Crystal, Symmetry, System, Theory, Remark, Result
LaAc3Be4O10, P1, (-111) surface, ML-DFT-r2SCAN, -, surface energy 1.18 J/m2
tetragonal SrRhAl4, P4/nbm, -, ML-DFT-r2SCAN, -, bulk modulus 66 GPa
orthorhombic MgBeTe2, Pca2_1, -, ML-DFT-r2SCAN, -, shear modulus 22.8 GPa
rhombohedral KMg2(BO3)Cl2, R32, "hydrogen interstitial defect, under the most favorable growth conditions for the defect", ML-r²SCAN with HSE06 band edges, further charges may be stable, formation energy with Fermi level in mid gap 1.75 eV
amorphous ZrO2/Lu2O3-doped HfO2 (5.2 mol% ZrO2 and 3.1 mol% Lu2O3), -, -, ML-r²SCAN+rVV10, a learned potential made the glass, Young's modulus 149 GPa
IrPtSn2, P-3m1, "neutral Ir vacancy, Ir-rich", ML-DFT-r2SCAN, -, formation energy 1.02 eV
Tm3SbO7, Cmcm, -, ML-DFT-r2SCAN, 4f levels left out, estimated band gap 3.74 eV
CaMn on amorphous Al2O3, -, -, ML-DFT-r2SCAN, a learned potential made the glass, unrelaxed work of separation 2.49 J/m²
a-Se48Sb31C21, -, -, an ML model of a learned potential, -, density 4.78 g/cm³
cubic CdTe (cadmium telluride), F-43m, nitrogen-on-tellurium substitution, ML-DFT-HSE06, further charges may be stable, transition level above valence band (0/-1) 0.07 eV
P63/mmc V2AlC(0001) on P3121 BiPO4(0001), -, -, ML-r²SCAN+rVV10 with HSE06 band edges, this method failed a lab check, electron barrier 1.83 eV
Fm-3m MgSe(100) on P63mc AlN(10-10), -, -, ML-r²SCAN+rVV10 with HSE06 band edges, -, valence offset (film less substrate) 1.13 eV